Estimates, from a fitted model

For each compound: ML-estimated bandgap [electronvolts]; ML-estimated static dielectric constant; ML-estimated volume per atom [Å^3]; ML-estimated Debye temperature Θ_D [K]
V3Fe0.9S5.7Se0.3: 0.39 18.2 16.53 384
Yb5Eu3O12: 4.4 17.1 14.24 379
NiRbI3: 1.5 7.3 35.3 121
La3Mg3SbGe2O14: 4.9 14.8 13.35 442
Gd2Mo0.85Se0.15O6: 3.3 16.7 13.14 364
V7Br0.65O12.35: 0.59 19.6 10.82 552
MgCu2SiS3.6O0.4: 3.2 8.2 18.15 355
Ga0.45P0.11S0.89Zn0.55: 2.6 9.7 20.4 319
K0.7Rb0.3Zn4B3O9: 2.5 6.8 12.75 380
K0.6Rb0.4MnCl2Br: 4.6 6.9 28.2 180
GdNaSe2: 3.0 13.5 26.1 235
TlTaSe3: 0.43 40.9 25.6 149
Cd0.42Zn0.58S: 3.0 8.6 21.9 276
CaNi0.1Cu0.9P2O7: 3.3 7.6 11.70 486
Cs4HgSe4H0.95F0.05O0.5: 1.8 8.8 35.1 115
Tb2Bi0.8Lu0.2O2: 0.45 24.2 19.76 248
Ca2Ru0.2Os1.8O7: 0.21 24.1 12.08 450
Ag2GdNO5: 2.9 12.7 13.03 228
CuH4NCl3: 2.9 5.3 13.56 250
Ba4Ge2Te9: 0.9 14.1 36.7 147
CsPb0.88Sn0.12I3: 1.6 23.0 46.3 108
CuScSe2: 1.3 18.1 20.8 254
Nd4Ti3S6O6: 1.6 39.1 16.71 362
K3DyP0.02V1.98O8: 3.6 10.9 16.43 336